Estimates, from a fitted model

# ML-estimated static dielectric constant; ML-estimated energy gap [electronvolts]; ML-estimated bulk modulus [GPa]; ML-estimated heat of formation [eV atom⁻¹]; ML-estimated Debye temperature [K]
OsI4, 7.2 0.9 14.8 -0.05 108
Sc2InI3O12, 14.3 4.1 48.1 -1.54 290
YbZrNbO6, 24.5 4.0 160 -3.50 472
Rb0.6K1.4TeO3, 7.2 4.0 23.7 -1.67 214
Rb2S4TiZn, 8.6 2.6 22.6 -1.41 211
SrMgSiS4, 9.4 4.1 44.6 -1.61 326
Ba7Mn4O12, 17.2 1.9 84 -2.64 313
YAlRuO5 (#55), 15.6 0.9 173 -2.74 571
ZnZrTa2O8, 25.7 4.4 187 -3.06 433
C4As4H12N2O19, 5.6 4.9 21.0 -1.10 313
ScLuO3, 24.1 5.9 178 -3.91 492
SbCu2InO6, 12.6 2.4 138 -1.38 426
Ba2YAsO6, 17.8 4.6 148 -3.01 488
Ba0.23Sr0.77TiO3, 538 3.3 155 -3.46 489
Ba3Br2O2, 12.3 4.5 40.3 -2.89 195
Mg3Sb1.05Bi0.95 (#164), 29.9 0.19 42.0 -0.43 201
LiCaVS4, 12.0 1.8 36.7 -1.39 295
EuCu2Tl2Ge2O8, 13.4 2.4 69 -1.69 272
CoGe9N13, 10.2 2.8 178 -0.23 587
NdTaPdO6, 19.2 2.0 151 -2.52 388
Ca4LaAl3O10, 13.6 6.3 120 -3.46 543
Co0.5Ni0.5WO4, 14.4 2.6 167 -1.94 407
Pb0.0192Ba1.9008Nd0.04Ce0.04MgGe2O7, 9.1 5.0 85 -2.72 369
Cl0.3F0.7, 3.90 4.2 9.1 -0.71 175
Ni2(Cs4TeS6)(Cs6TeS6)·2H2O (#2), 7.7 1.7 17.8 -1.00 145
Ba2SF2, 9.2 4.9 52 -3.54 276
LiSCN, 5.2 5.3 14.8 -0.39 246
LiTa0.999Nb0.001O3, 44.9 4.6 139 -2.94 501
Sr3PdNb2O9, 30.9 2.2 142 -2.88 426
HoTiNbO6, 25.6 3.7 158 -3.37 481
Ca2EuSi2O7, 10.1 3.4 102 -3.40 481
CaCrSiO6, 10.9 2.3 102 -2.55 525